Machine-learning estimates, not calculations

compound & functional & remark & W_sep [J/m^2] \\
\hline
BaZnO2(10-12) [P3121] deposited on SiSe2(010) [Ibam] & estimated r2SCAN+rVV10 & - & 0.38 \\
film of Pd(001) on PbWO4(001) & estimated r2SCAN+rVV10 & this method failed a lab check: a work of adhesion's change between two substrates & 0.94 \\
Ta3Al2C(100) [P4132] deposited on Lu2O3(100) [Ia-3] & estimated r2SCAN+rVV10 & this method failed a lab check: work of separation & 2.24 \\
TiN(100) [Fm-3m] deposited on YSi2(10-10) [P6/mmm] & estimated r2SCAN+rVV10 & - & 1.21 \\
YInO3(10-10) [P63cm] deposited on CuCrO2(1-102) [R-3m] & estimated r2SCAN+rVV10 & - & 1.35 \\
P63/mmc Co(10-10) on Pnma GaO2H(100) & estimated r2SCAN+rVV10 & this method failed a lab check: work of separation & 0.77 \\
Ru5Si3(100) [Pbam] deposited on Mo(100) [Im-3m] & estimated r2SCAN+rVV10 & - & 5.48 \\
I-4 Ni3P(110) on P4/mmm NbRu(101) & estimated r2SCAN+rVV10 & - & 3.91 \\
C2/m NbAs2(20-1) on Fm-3m Al(100) & estimated r2SCAN+rVV10 & - & 1.89 \\
TaC(100) [Fm-3m] deposited on ZnTe(100) [F-43m] & estimated r2SCAN+rVV10 & this method failed a lab check: work of separation & 1.01 \\
LaRh2(110) [Fd-3m] deposited on Hf5Te4(100) [I4/m] & estimated r2SCAN+rVV10 & - & 2.03 \\
SiSe2(010) [Ibam] deposited on CuCrO2(1-102) [R-3m] & estimated r2SCAN+rVV10 & - & 0.46 \\